Surrogate-model predictions

TaSi$_{2}$(10-11) deposited on HoTl(100) by ML-predicted r2SCAN+rVV10 -> work of separation 3.25 J/m²